Formula  Symmetry  Method  E_f [eV per atom]
TlCuFe2Se2S2  P2  ML-r2SCAN  -0.48
YbIrGe2  P2/c  ML-r2SCAN+U  -0.77